Estimated by a model fitted to DFT

the V3Si(111) (Pm-3n)/BaHI(001) (P4/nmm) interface was studied in surrogate r²SCAN+rVV10 (remark: this method failed a lab check: work of separation), where its W_sep equals 0.6 J m-2.
the B6As(0001) (R-3m)/MoS2(0001) (P63/mmc) interface was studied in surrogate r²SCAN+rVV10, where its W_sep equals 1.4 J m-2.
the Zr3GeO8(101) (I-42m)/K2SO4(001) (Pnma) interface was studied in surrogate r²SCAN+rVV10, where its W_sep equals 0.9 J m-2.
Within surrogate r²SCAN+rVV10, I41md NbAs(103) on I41/amd Sn(110) is found to have a W_sep of 1.5 J m-2.
Within surrogate r²SCAN+rVV10, Fm-3m ZrB12(111) on Cmc21 Al4CO4(110) (remark: this method failed a lab check: work of separation) is found to have a W_sep of 1.5 J m-2.
Within surrogate r²SCAN+rVV10, the SrPd2(111) (Fd-3m)/Li2ZrF6(10-11) (P-31m) interface (remark: this method failed a lab check: work of separation) is found to have a W_sep of 0.5 J m-2.
Within surrogate r²SCAN+rVV10, the LiZn(110) (Fd-3m)/NbGe2(0001) (P6222) interface is found to have a W_sep of 2.3 J m-2.
Within surrogate r²SCAN+rVV10, Tl(0001) deposited on Ni2Si(210) (remark: this method has passed no lab check, and failed one on pairs that react) is found to have a W_sep of 1.6 J m-2.
the Ni3Se2(10-11) (R32)/W5Si3(100) (I4/mcm) interface was studied in surrogate r²SCAN+rVV10, where its W_sep equals 1.9 J m-2.
the CuSe2(010) (Pnnm)/AlN(11-20) (P63mc) interface was studied in surrogate r²SCAN+rVV10 (remark: this method failed a lab check: work of separation), where its W_sep equals 0.7 J m-2.
Within surrogate r²SCAN+rVV10, the WC(10-10) (P-6m2)/In(110) (I4/mmm) interface is found to have a W_sep of 2.1 J m-2.
Within surrogate r²SCAN+rVV10, the YNi2(110) (Fd-3m)/CdAs2O6(10-10) (P-31m) interface (remark: this method failed a lab check: work of separation) is found to have a W_sep of 4 J m-2.
Within surrogate r²SCAN+rVV10, the YSi2(10-10) (P6/mmm)/SrPd2(100) (Fd-3m) interface is found to have a W_sep of 3 J m-2.
Within surrogate r²SCAN+rVV10, the LuRh2(110) (Fd-3m)/Cs2PtCl6(110) (Fm-3m) interface (remark: this method failed a lab check: work of separation) is found to have a W_sep of 1.8 J m-2.
Within surrogate r²SCAN+rVV10, the Sm(0001) (P63/mmc)/BeO(11-20) (P63mc) interface (remark: this method failed a lab check: work of separation) is found to have a W_sep of 1.1 J m-2.
Within surrogate r²SCAN+rVV10, the V(110) (Im-3m)/ZnF2(110) (P42/mnm) interface (remark: this method failed a lab check: work of separation) is found to have a W_sep of 1.9 J m-2.
Within surrogate r²SCAN+rVV10, the Lu(0001) (P63/mmc)/K(111) (Im-3m) interface is found to have a W_sep of 0.8 J m-2.
the RuO2(100) (P42/mnm)/CuAl(11-2) (C2/m) interface was studied in surrogate r²SCAN+rVV10, where its W_sep equals 2.8 J m-2.
Within surrogate r²SCAN+rVV10, the TiN(100) (Fm-3m)/RbTmO2(0001) (R-3m) interface (remark: this method failed a lab check: work of separation) is found to have a W_sep of 0.3 J m-2.
the HoHg(110) (Pm-3m)/WSe2(0001) (P63/mmc) interface was studied in surrogate r²SCAN+rVV10 (remark: this method failed a lab check: work of separation), where its W_sep equals 1 J m-2.
the ZrIr3(100) (Pm-3m)/Ni3N(0001) (P6322) interface was studied in surrogate r²SCAN+rVV10, where its W_sep equals 4.9 J m-2.
the TiAl(001) (P4/mmm)/YCuO2(11-22) (P63/mmc) interface was studied in surrogate r²SCAN+rVV10 (remark: this method failed a lab check: work of separation), where its W_sep equals 2.8 J m-2.
the TiSi(001) (Pnma)/CaMg2N2(10-11) (P-3m1) interface was studied in surrogate r²SCAN+rVV10 (remark: this method failed a lab check: work of separation), where its W_sep equals 1.9 J m-2.
Within surrogate r²SCAN+rVV10, the GdVO4(100) (I41/amd)/V2O5(001) (P21/m) interface is found to have a W_sep of 0.7 J m-2.
Within surrogate r²SCAN+rVV10, Imm2 Cu2SnTe3(010) on I-42d CuGaS2(110) (remark: this method failed a lab check: work of separation) is found to have a W_sep of 0.4 J m-2.
CuAu(101) deposited on BeO(10−10) was studied in surrogate r²SCAN+rVV10 (remark: this method failed a lab check: a work of adhesion's change between two substrates), where its W_sep equals 0.5 J m-2.
Within surrogate r²SCAN+rVV10, the VTc(100) (Pm-3m)/SnSe2(0001) (P-3m1) interface (remark: this method failed a lab check: work of separation) is found to have a W_sep of 3.7 J m-2.
the Nb3S4(10-10) (P63/m)/SrSnO3(001) (Pnma) interface was studied in surrogate r²SCAN+rVV10 (remark: this method failed a lab check: work of separation), where its W_sep equals 1.7 J m-2.
the ZrGe(001) (Pnma)/Nb3Se4(10-10) (P63/m) interface was studied in surrogate r²SCAN+rVV10, where its W_sep equals 1.5 J m-2.
Within surrogate r²SCAN+rVV10, the ScPt(110) (Pm-3m)/IrO2(100) (P42/mnm) interface is found to have a W_sep of 4.7 J m-2.
Within surrogate r²SCAN+rVV10, the ZrIr3(111) (Pm-3m)/Nb(110) (Im-3m) interface is found to have a W_sep of 5.1 J m-2.
Within surrogate r²SCAN+rVV10, P63/mmc NiSb(10-10) on Cmce Ga(001) is found to have a W_sep of 1.4 J m-2.